Task: estimate the ML-r2SCAN shifted to the HSE06 gap result for Ti2ZnCaO6 (space group R3).
Answer: nc(589 nm) 2.07

Q: What does ML-r2SCAN+U shifted to the HSE06 gap give for Ru3WP6O24 (space group R3)?
A: The nc(589 nm) is 2.26.